- ZrOs2/4H-SiC(000-1) interface: ML-r2SCAN with HSE06 band edges (remark: this method failed a lab check) Schottky barrier height for electrons 1.40 eV
- AlGaAs (Al content 75%)/In0.25Al0.75As0.9375P0.0625 interface on a (001) GaAs substrate: ML-HSE06 + spin-orbit coupling (remark: this method failed a lab check) barrier height for electrons going from Al0.75Ga0.25As to In0.25Al0.75As0.9375P0.0625 -0.08 eV
- rhombohedral Bi2Se3(0001) on cubic Ge(110): ML-r2SCAN+rVV10 (remark: this method failed a lab check) separation work 0.60 J m⁻²
- amorphous Fe76Co24 oxynitride with 64% N: ML-r2SCAN (remark: a learned potential made the glass) static dielectric constant ε_0 17.1